Approximate values: calculated results with some random noise added.

The approximate DFT (r2SCAN) result for the minimum computed energy of the pair at 4.03 Å relative to the pair at its shortest separation (total charge +2) of the F_O–F_O complex in monoclinic zirconium oxide is about -0.44 eV.
Note on the Fe-on-Al or Fe-on-Ga substitutional defect at the interface of Al₀.₂₅Ga₀.₇₅N on (0001) GaN (2.85×10¹⁴ per cm²): energy for Ga-site substitution in the GaN interior with respect to the main interfacial site with approximate DFT (r2SCAN) is -0.05 eV.
Applied to Se on Si's site next to Se on Si's site in diamond cubic Si (Fd-3m), approximate DFT (r2SCAN) gives the pair binding energy (> 0 is attractive) for Se_Si[0] + Se_Si[+] → (Se_Si-Se_Si)[+] as 1.84 eV.
With exchange and correlation described by approximate hybrid DFT (HSE06), the donor ionization energy (+/0) for the B_Be–Li_Be complex in wurtzite beryllium monoxide is 9.77 eV.
[approximate r2SCAN+rVV10] The ideal work of separation for NiSb₂(101) grown on NaF(100) (remark: this method failed a lab check: work of separation) is about 0.46 J m-2.
According to approximate hybrid DFT (HSE06), the metastable acceptor level (0/-) below E_c for the P_Si–Zr_Si complex in alpha-quartz silicon(IV) oxide (remark: the host may rearrange around P_Si–Zr_Si(-1)) equals 3.6 eV.
The approximate r2SCAN+rVV10 with HSE06 band edges VBO (film relative to the substrate) for Ta₂O₅(100)/SnO₂(101) is 0.14 eV.
When SrS₂(112)/hexagonal MoS₂(0001) is treated with approximate r2SCAN+rVV10 with HSE06 band edges, the CBO (film relative to the substrate) is about 1.64 eV.
For a system consisting of an interfacial B impurity occupying the Al, Ga or In site in the In₀.₅Al₀.₅P-on-In₀.₅Ga₀.₅P(001) heterostructure (1.55×10¹⁴ per cm²), the approximate hybrid DFT (HSE06) E(solute at interface) − E(solute in bulk In₀.₅Ga₀.₅P) is 0.0 eV.
We consider Mg₃NF₃(100)/CsHgF₃(100), for which the approximate r2SCAN+rVV10 with HSE06 band edges CBO (film relative to the substrate) is 4.25 eV.
At the approximate r2SCAN+rVV10 with HSE06 band edges level, the VBO (bottom layer relative to the top layer) for Mo0.75W0.25S2 on SiH (remark: this method failed a lab check: barrier for holes) is about 0.35 eV.
Our approximate r2SCAN (Ansatz, on VASP's structure, k points: 4) estimate of the energy change on segregation from the bulk for the B-for-Si substitution in layer 1 of a-Ti₀.₃₃Si₀.₆₇/Si interface sample 3 (site 2, NN: 1 Ti + 4 Si) is about -0.30 eV.
Note on BaZnOS(010)/Ge(100): CBO (film relative to the substrate) with approximate r2SCAN+rVV10 with HSE06 band edges is about 0.3 eV.
